Estimates, from a fitted model

# ML-estimated band gap energy [eV]; ML-estimated modulus of rigidity [GPa]
Zn3Sb4Tl2 | 0.40 23
In2Pr6SiO14 | 4.49 51
AgZn1.8Cd0.2InTe4 | 1.25 18
Mn3Cs4Sb3S9 | 1.95 11
Nb0.01Ta0.99O0.89N | 2.28 140
WS1.9O0.1 | 2.07 43
Mo3Dy2Se3S6 | 1.07 33
KHg2PO4 | 3.10 16